formula, theory, remark, result
Ru (10-10)–single-layer HfSe2 interface, ML-r2SCAN+rVV10, -, rigid work of separation 1.5 J/m^2
β-In0.5Al1.5O3/β-AlGa0.5In0.5O3 interface (substrate: β-AlIn0.25Ga0.75O3(001)), an ML model of a dielectric-dependent hybrid + spin-orbit coupling, this method failed a lab check, valence band offset of β-Al1.5In0.5O3 with respect to β-AlIn0.5Ga0.5O3 -0.3 eV